Output of a DFT surrogate for known or invented materials:

[ML-r2SCAN] monoclinic CaAu₆In₂Al₂ in C2, monoclinic: predicted band gap with spin-orbit coupling = 0.00 eV